crystal & functional & remark & mass per unit volume [g cm⁻³] \\
\hline
titanium calcium phosphorus oxide glass (Ca/(Ti+Ca+P) = 0.13, P/(Ti+Ca+P) = 0.11) & ML-r²SCAN+rVV10 & a learned potential made the glass & 3.62 \\